a-Ta-Si-O (cation ratio Ta:Si = 57:43) / ML-r2SCAN+rVV10 (remark: a learned potential made the glass) / formation energy: -2.99 eV/atom